formula, functional, remark, n-SBH [eV]
TaMoN(001) on Sb2S3(100), ML-r2SCAN+rVV10 with HSE06 band edges, this method failed a lab check, 0.25
"LaRu2(100) on orthorhombic SrZrO3(101), coincidence cell 2", ML-r2SCAN+rVV10 with HSE06 band edges, this method failed a lab check, 1.21